These calculated values have been blurred a little, so none is exact.

What does approximate r2SCAN+rVV10 give for the ideal work of separation (W_sep) of LaScO3(100) covered by Os(0001) (remark: this method failed a lab check: a work of adhesion's change between two substrates)? about 1.38 J m-2.
Method: approximate HSE06; property: (2−/0) thermodynamic transition level above the valence band edge; structure: a pair made of B-site Si and B-site Si in h-BN (P63/mmc, #194) (remark: Si_B–Si_B(-2) has rearranged away from the named sites); value: about 5.06 eV.
As for I-42d ZnSnSb2(110) on Pnnm FeSe2(001), the Ev(ZnSnSb2) - Ev(FeSe2) with approximate r2SCAN+rVV10 with HSE06 band edges comes out at about 0.8 eV.
Estimated maximum saddle-point energy of jumps in which the solute moves for diffusion of Ti-site Zn via Ti vacancies in TiSi2 (Fddd, #70, C54) (approximate r2SCAN): 2.71 eV.
The entry for a bilayer with WSTe on top of MoSe2 (remark: this method failed a lab check: barrier for holes) records the approximate r2SCAN+rVV10 with HSE06 band edges Ev(MoSe2) - Ev(WSTe) as about -1.0 eV.
Note that the approximate r2SCAN with HSE06 band edges Schottky barrier height for holes for the interface between Pt7Cu and GaN(10-10) (remark: this method failed its lab check) is 1.45 eV.
For the GB segregation energy E_seg per defect for a (10-15) grain boundary in Ru with S in hole 1, the approximate r2SCAN value is about -1.8 eV.
